Approximate values: calculated results with some random noise added.

Approximate r2SCAN transition level above valence band (0/-1) for the C-Mg pair (C<sub>Al</sub>–Mg<sub>Al</sub>) in corundum (aluminium oxide): about 4.63 eV.
Here the valence offset (film less substrate) for an orthorhombic Li<sub>2</sub>PdO<sub>2</sub>(001)/cubic BaO(100) stack is given by approximate r2SCAN+rVV10 with HSE06 band edges as about -0.94 eV.
Estimated hole barrier from the lower sheet into the upper for a Mg(OH)<sub>2</sub>/SnS<sub>2</sub> van der Waals heterostructure (remark: unreliable, as it has next to no gap; this method failed a lab check: barrier for holes) (approximate r2SCAN+rVV10 with HSE06 band edges): about -1.30 eV.
Estimated migration barrier (along [0 1 0]) for interstitial In diffusion in β-gallia (+3 charge state) (remark: In r2SCAN a form with the displaced host atom further from the guest, or the host further rearranged, lies up to 0.2 eV below the lowest compact form) (approximate HSE06): about 0.71 eV.
Our approximate HSE06 estimate of the transition level below conduction band (0/-2) for the S-Sn pair (S<sub>O</sub>–Sn<sub>Hf</sub>) in monoclinic hafnium dioxide (P2<sub>1</sub>/c, #14) (remark: a level of S_O–Sn_Hf may be missing) is 1.2 eV.
In this work, the binding energy (positive if they attract) (between neutral defects) for the Ti-N pair (Ti<sub>Hf</sub>–N<sub>i</sub>) in monoclinic hafnium dioxide (P2<sub>1</sub>/c, #14) (remark: Ti_Hf–N_i can rearrange into a lower defect; N_i can rearrange into a lower defect) at the approximate HSE06 level is 0.7 eV.
As for interstitial Al diffusion in anatase titania (+3 charge state), the migration barrier (in all three dimensions) with approximate HSE06 comes out at 1.22 eV.
The value we adopt for the approximate r2SCAN (VASP, relaxed) segregation energy from the bulk of B for Si in plane 4 (site 1, with 4 Si as neighbours) at a contact of amorphous Ti0.50Si0.50 on Si, sample 14 is -0.84 eV.
The approximate r2SCAN number for the conduction band offset (Ge less Si0.25Ge0.75) of the interface of Ge on Si0.25Ge0.75(001) (remark: the alloy is an ordered stand-in) is about -0.1 eV.
For the Ag–SiO<sub>2</sub> interface (remark: a learned potential made the glass), the unrelaxed work of separation at the approximate r2SCAN level of theory is 0.30 J/m².
Q: What is the approximate r2SCAN segregation energy (from the interior of Si) for the Si<sub>0.5</sub>Ge<sub>0.5</sub>/Si(110) heterojunction with Te on an interfacial Ge or Si site (1.19×10¹⁴ per cm²) (remark: the alloy is an ordered stand-in)? A: about -0.1 eV.
The approximate HSE06 prediction for the valence band offset (AlN less GaN) of the junction between the AlN layer and the underlying (0001)-oriented GaN is -0.46 eV.
Evaluating the binding energy (positive if they attract) (between neutral defects) for the F-Mg pair (F<sub>O</sub>–Mg<sub>In</sub>) in bixbyite indium sesquioxide (Ia-3, #206) with approximate HSE06 gives 2.7 eV.
